Estimated by a model fitted to DFT

formula & space group & system & theory & remark & 0/-1 charge-state transition energy above the VBM [eV] \\
\hline
monoclinic HfO2 & P21/c & nearest-neighbour pair of W on the Hf sublattice and a single Ni interstitial & ML-predicted HSE06 & shallow levels aren't counted & 4.65 \\